Compound & Symmetry & System & Theory & Isotopically pure lattice thermal conductivity [W m⁻¹ K⁻¹] \\
\hline
In$_{3}$ScLu$_{2}$Se$_{9}$ & Cc, no. 9 & at 300 kelvin & ML-r2SCAN+rVV10 & 1.15 \\